# Properties predicted by machine learning for real and hypothetical materials (not simulated directly)

According to ML-DFT (r2SCAN), ZrPt$_5$Zn in P4/mmm, no. 123 has an ε″ (interband, 1.5 eV) of 20.
According to ML-DFT (r2SCAN), Mg$_6$Ta$_{10}$In$_9$Cu$_5$ in R3, no. 146 has an ε″ (interband, 1.5 eV) of 33.
According to ML-DFT (r2SCAN), Pd$_3$CuBi$_2$ in Cmcm, no. 63 has an ε″ (interband, 1.5 eV) of 26.
According to ML-DFT (r2SCAN), Pr$_2$Mg$_5$Sc$_5$Zn$_2$Hg$_2$ in I$\bar{4}$2m, no. 121 has an ε″ (interband, 1.5 eV) of 26.
According to ML-DFT (r2SCAN), Sc$_2$Pt$_2$Zn$_{15}$ in R$\bar{3}$m, no. 166 has an ε″ (interband, 1.5 eV) of 23.
According to ML-DFT (r2SCAN), La2Mg15Al2 in P63mc has an ε″ (interband, 1.5 eV) of 43.
According to ML-DFT (r2SCAN), CaPd2Al in Cmcm has an ε″ (interband, 1.5 eV) of 13.
According to ML-DFT (r2SCAN), Ba$_3$Pd$_4$Se$_2$S$_3$ in P$\bar{3}$, no. 147 has an ε″ (interband, 1.5 eV) of 5.5.
According to ML-r²SCAN+rVV10, AuIn$_2$Te$_4$ in P3m1, no. 156 has an ε″ (interband, 1.5 eV) of 7.
At the ML-DFT (r2SCAN) level, V$_5$Ni$_2$Mo$_4$ in C2/m, no. 12 shows an ε″ (interband, 1.5 eV) of 43.
At the ML-DFT (r2SCAN) level, LaIn$_5$ in I4/mmm, no. 139 shows an ε″ (interband, 1.5 eV) of 41.
According to ML-DFT (r2SCAN), ThIr$_2$Ge$_2$ in P4/nmm, no. 129 has an ε″ (interband, 1.5 eV) of 20.
At the ML-DFT (r2SCAN) level, ScPdPtMo in F-43m shows an ε″ (interband, 1.5 eV) of 25.
At the ML-DFT (r2SCAN) level, Ba$_3$Hf$_3$Zr$_9$Ge$_3$Pd$_8$ in P4/mmm, no. 123 shows an ε″ (interband, 1.5 eV) of 20.
According to ML-DFT (r2SCAN), CaNiSiN in P4/nmm, no. 129 has an ε″ (interband, 1.5 eV) of 7.
At the ML-DFT (r2SCAN) level, Sc$_6$Pd$_2$Ga in Immm, no. 71 shows an ε″ (interband, 1.5 eV) of 27.
At the ML-DFT (r2SCAN) level, Sc$_2$SnS in R3m, no. 160 shows an ε″ (interband, 1.5 eV) of 21.
According to ML-DFT (r2SCAN), Hf$_3$Sc$_6$Ti$_2$HgN$_{10}$ in R$\bar{3}$, no. 148 has an ε″ (interband, 1.5 eV) of 14.
According to ML-r²SCAN+rVV10, Ca$_2$ScTe$_3$ in Immm, no. 71 has an ε″ (interband, 1.5 eV) of 1.2.
According to ML-DFT (r2SCAN), Sr2Cu3Si in Fmmm has an ε″ (interband, 1.5 eV) of 21.
At the ML-DFT (r2SCAN) level, NbNiAs in P2/m, no. 10 shows an ε″ (interband, 1.5 eV) of 26.
According to ML-DFT (r2SCAN), Pd$_6$AuV$_2$ in C2/m, no. 12 has an ε″ (interband, 1.5 eV) of 40.
According to ML-DFT (r2SCAN), Ba$_7$GeN$_2$ in P4/mmm, no. 123 has an ε″ (interband, 1.5 eV) of 8.
At the ML-DFT (r2SCAN) level, MoMn$_3$ in Fm$\bar{3}$m, no. 225 shows an ε″ (interband, 1.5 eV) of 24.